To the reader: each result here is what a machine-learned model estimates the named functional would give, not a calculation or measurement. Some random noise has been added.

The table lists the ML-r2SCAN interfacial segregation energy for gallium occupying one Si site at the interface that Si (110) forms with YPt2 (relaxed from COD 2310882) (remark: an idealized interface) as about -1.0 eV.
As for YC2 (relaxed from COD 1532420) on Si (110) with the selenium-on-Si substitution at the interface (remark: an idealized interface), the interface segregation energy (referenced to the dopant inside the semiconductor, negative if the best interface site attracts it) with ML-r2SCAN comes out at -2.89 eV.
The table lists the ML-r2SCAN+rVV10 relaxed work of adhesion for an interface holding 0.75 ML of sulfur between Cr (110) and ZrO2 (111) (baddeleyite structure) (remark: this method failed a lab check: a work of adhesion's change between two substrates) as 0.5 J m⁻².
The binding energy (positive if they attract) (between neutral defects) obtained with ML-HSE06 for Co on Ge's site next to interstitial Na in rutile GeO2 (P42/mnm) is about 3.53 eV.
What does ML-r2SCAN give for the best-site segregation energy of a substitutional aluminum atom at the junction of TiCu2Al and Si (111) (remark: an idealized interface)? -1.14 eV.
Next is a layer of W (110) on a substrate of ZrC (001) (rock salt structure) with 11.3 oxygen atoms per square nanometre sandwiched between them (remark: this method has passed no lab check, and failed one on pairs that react), where ML-r2SCAN+rVV10 puts the relaxed separation work at 1.07 J m⁻².
ML-HSE06 | the W_{i}-O_{P} associate in zincblende InP (F-43m) | binding energy (positive if they attract) (between neutral defects) | 1.1 eV
For a single gold interstitial located at the Si (001)/VRh (relaxed from COD 1523175) boundary (remark: an idealized interface), ML-r2SCAN gives the segregation energy per atom (most stable interface position minus a position inside the semiconductor) as about -3.04 eV.
